Q: What does ML-r2SCAN give for the neutral V<sub>N</sub> defect in SrSiN (P4/nmm, tetragonal) (N-rich regime)?
A: The formation energy is 2.5 eV.

Task: estimate the ML-r2SCAN result for a neutral N vacancy in CuAl2PN4 (I-42m) (N-rich).
Answer: formation energy 4.1 eV

Q: What does ML-r2SCAN give for a neutral S vacancy in SbS (P21/c) (S-rich)?
A: The formation energy is 1.3 eV.

Q: What does ML-r2SCAN give for the neutral V<sub>O</sub> defect in gadolinium manganese scandium oxide Gd<sub>7</sub>MnSc<sub>8</sub>O<sub>16</sub> (R-3m, rhombohedral) (O-rich regime)?
A: The formation energy is 6.5 eV.

Task: estimate the ML-r2SCAN result for the neutral V<sub>Ni</sub> defect in Y<sub>3</sub>In<sub>8</sub>Si<sub>2</sub>Ni<sub>2</sub>Pd<sub>4</sub> (P-6m2, hexagonal) (Ni-rich regime).
Answer: formation energy 1.0 eV

Q: What does ML-r2SCAN give for a neutral O vacancy in Sr6ZrO8 (Fm-3m) (O-rich)?
A: The formation energy is 6.9 eV.

Task: estimate the ML-r2SCAN+rVV10 result for the neutral V<sub>O</sub> defect in Sc<sub>5</sub>Te<sub>5</sub>O<sub>2</sub> (C2/m, monoclinic) (O-rich regime).
Answer: formation energy 6.1 eV

Task: estimate the ML-r2SCAN result for the neutral V<sub>In</sub> defect in niobium indium oxide Nb<sub>2</sub>InO (P6<sub>3</sub>/mmc, hexagonal) (In-rich regime).
Answer: formation energy 1.7 eV

Q: What does ML-r2SCAN+U give for the neutral V<sub>O</sub> defect in NiLaCuSiO<sub>6</sub> (P4/mmm, tetragonal) (O-rich regime)?
A: The formation energy is 1.0 eV.

Task: estimate the ML-r2SCAN+U result for a neutral O vacancy in Co3(HPO3)2(OH)2 (R-3m) (O-rich).
Answer: formation energy 4.4 eV

Task: estimate the ML-r2SCAN+rVV10 result for the neutral V<sub>Te</sub> defect in dysprosium rubidium telluride DyRbTe<sub>2</sub> (P-42<sub>1</sub>m, tetragonal) (Te-rich regime).
Answer: formation energy 4.4 eV

Task: estimate the ML-r2SCAN+rVV10 result for a neutral Ga vacancy in GaAl4N5 (Imm2) (Ga-rich).
Answer: formation energy 7.4 eV

Task: estimate the ML-r2SCAN result for the neutral V<sub>O</sub> defect in Na<sub>2</sub>SO<sub>4</sub> (Fddd, orthorhombic) (O-rich regime).
Answer: formation energy 3.4 eV

Task: estimate the ML-r2SCAN result for a neutral Ca vacancy in Ca5Si2Sb (I4/mcm) (Ca-rich).
Answer: formation energy 1.7 eV

Task: estimate the ML-r2SCAN result for the neutral V<sub>Ni</sub> defect in intermetallic Nb<sub>2</sub>Ni<sub>3</sub>Rh<sub>3</sub> (Pmmm, orthorhombic) (Ni-rich regime).
Answer: formation energy 2.1 eV

Task: estimate the ML-r2SCAN result for a neutral O vacancy in Pb15TiO17 (Pmm2) (O-rich).
Answer: formation energy 3.4 eV

Q: What does ML-r2SCAN+rVV10 give for a neutral Fe vacancy in ScFe7As8O24 (Pnma) (Fe-rich)?
A: The formation energy is 3.4 eV.

Q: What does ML-r2SCAN give for the neutral V<sub>O</sub> defect in K<sub>3</sub>Tl(TeO<sub>3</sub>)<sub>2</sub> (P-3, trigonal) (O-rich regime)?
A: The formation energy is 2.9 eV.

Q: What does ML-r2SCAN give for a neutral Co vacancy in Sc3Co4In (Im-3m) (Co-rich)?
A: The formation energy is 0.7 eV.

Q: What does ML-r2SCAN+rVV10 give for a neutral Ti vacancy in TiMoCo2Ge2 (P-42c) (Ti-rich)?
A: The formation energy is 4.1 eV.

Q: What does ML-r2SCAN+rVV10 give for a neutral Nb vacancy in Nb3S4 (P63/m) (Nb-rich)?
A: The formation energy is 2.6 eV.

Task: estimate the ML-r2SCAN result for the neutral V<sub>Se</sub> defect in Ag<sub>2</sub>ZnSiSe<sub>4</sub> (I-4, tetragonal) (Se-rich regime).
Answer: formation energy 2.3 eV

Q: What does ML-r2SCAN give for the neutral V<sub>O</sub> defect in C<sub>5</sub>H<sub>12</sub>N<sub>2</sub>O<sub>3</sub> (P2/c, monoclinic) (O-rich regime)?
A: The formation energy is 3.3 eV.

Task: estimate the ML-r2SCAN result for a neutral O vacancy in Sr3(PO4)2 (R-3m) (O-rich).
Answer: formation energy 5.2 eV